ML-DFT (r2SCAN) gives V_Co^{0} in Mn2Co5Si6Sn3P4 [#13] (Co-rich) a formation energy of 2.02 eV.

ML-r²SCAN+rVV10 predicts that a neutral Te vacancy in Ga2Cu3BiTeSe3 [P4mm] (Te-rich) has a formation energy of 2.05 eV.

ML-DFT (r2SCAN) predicts that Vac_V^{0} in V3Be [#194] (V-rich) has a formation energy of 2.67 eV.

ML-DFT (r2SCAN) gives V_Ca^{0} in Ca3C2O7 [#46] (Ca-rich) a formation energy of 9.50 eV.

ML-DFT (r2SCAN) predicts that V_O^{0} in AuGe3O8 [#14] (O-rich) has a formation energy of 1.76 eV.

ML-hybrid DFT (HSE06) gives V_O^{0} in TlTaO4 [#13] (O-rich) a formation energy of 2.48 eV.

ML-DFT (r2SCAN) predicts that a neutral Te vacancy in CoPtGa2Te6 [P21/m] (Te-rich) has a formation energy of 1.36 eV.

ML-DFT (r2SCAN) predicts that V_O^{0} in Sc2Si2O7 (scandium disilicate) [#14] (O-rich) has a formation energy of 5.77 eV.

ML-DFT (r2SCAN) predicts that V_Ca^{0} in CaCuRhSF4 [#215] (Ca-rich) has a formation energy of 6.49 eV.

ML-DFT (r2SCAN) predicts that V_S^{0} in HgSnS [#67] (S-rich) has a formation energy of 1.73 eV.

ML-DFT (r2SCAN) gives V_N^{0} in C6H7Br2N [#14] (N-rich) a formation energy of 2.15 eV.

ML-r²SCAN+rVV10 gives V_Te^{0} in Sr3Sn2Te5 [#12] (Te-rich) a formation energy of 3.20 eV.

ML-r²SCAN+rVV10 predicts that a neutral S vacancy in LaCu3S3 [R-3] (S-rich) has a formation energy of 3.57 eV.

ML-DFT (r2SCAN) predicts that V_In^{0} in TiPt6In2 [#164] (In-rich) has a formation energy of 2.11 eV.

ML-DFT (r2SCAN) predicts that Vac_V^{0} in ZrV3 [#221] (V-rich) has a formation energy of 1.60 eV.

ML-DFT (r2SCAN) gives V_Te^{0} in Ga2Ge2Te [#141] (Te-rich) a formation energy of 3.07 eV.